A fitted model's guesses for materials that may not exist (not calculations).

When Fm-3m Cu(111) on C2/c Au2GeO5(20-1), fit 3 is calculated with ML-r2SCAN+rVV10 with HSE06 band edges (remark: this method failed a lab check), the electron barrier is 0.91 eV.